Estimated by a model fitted to DFT

Compound	Theory	Work per unit area to separate the interface into two free surfaces [J m⁻²]
cubic Pd₁₃Te₃ (111)/cubic Cu₃Au (111) interface	estimated r2SCAN+rVV10	2.8
tetragonal TaRu (101)/cubic Co₂MnGa (100) interface	estimated r2SCAN+rVV10	4.9